Calculated results with some random noise added

| Crystal | System | Method | Transition level above valence band (+3/0) [eV] |
|---|---|---|---|
| monoclinic HfO2 | N on O's site next to Ta on Hf's site | approximate HSE06 | 1.59 |